Output of a DFT surrogate for possibly hypothetical materials (not first-principles results).

When a-TiCoH (atomic ratio Ti:Co:H = 40:31:29, density 1.960 g/cm³) is calculated with ML-r2SCAN meta-GGA (remark: a learned potential made the glass), the dielectric constant κ (static) is 16.